# Output of a DFT surrogate for real and hypothetical materials

We ran ML-r²SCAN on crystalline Mo3RuN4 on an a-ZrO2 substrate (remark: a learned potential made the glass) and found that its rigid work of separation is 2.28 J/m2.

When crystalline W3HfC4 on an a-Al2O3 substrate is calculated with ML-r²SCAN (remark: a learned potential made the glass), the rigid work of separation is 1.38 J/m2.

We ran ML-r²SCAN on Sr3Ir on amorphous ZrO2 with 4.5 O/nm² between them (remark: a learned potential made the glass) and found that its rigid work of separation is 3.01 J/m2.

We ran ML-r²SCAN on crystalline PtW on an a-ZrO2 substrate (remark: a learned potential made the glass) and found that its rigid work of separation is 3.04 J/m2.

When Sb3Al on amorphous Al2O3 with 2 O/nm² between them is calculated with ML-r²SCAN (remark: a learned potential made the glass), the rigid work of separation is 1.76 J/m2.

We ran ML-r²SCAN on Cd3Au on amorphous SiO2 (remark: a learned potential made the glass) and found that its rigid work of separation is 0.12 J/m2.

When crystalline TiZrC2 on an a-HfO2 substrate, with 2 O/nm² at the interface is calculated with ML-r²SCAN (remark: a learned potential made the glass), the rigid work of separation is 3.87 J/m2.

We ran ML-r²SCAN on BaHf on an a-ZrO2 substrate (remark: a learned potential made the glass) and found that its rigid work of separation is 2.84 J/m2.

When crystalline Hf3W on amorphous HfO2 is calculated with ML-r²SCAN (remark: a learned potential made the glass), the rigid work of separation is 3.91 J/m2.

We ran ML-r²SCAN on BaNi on an a-ZrO2 substrate (remark: a learned potential made the glass) and found that its rigid work of separation is 2.40 J/m2.

We ran ML-r²SCAN on Pt3W on amorphous ZrO2 (remark: a learned potential made the glass) and found that its rigid work of separation is 1.92 J/m2.

We ran ML-r²SCAN on crystalline NbOsC2 on an a-ZrO2 substrate (remark: a learned potential made the glass) and found that its rigid work of separation is 1.65 J/m2.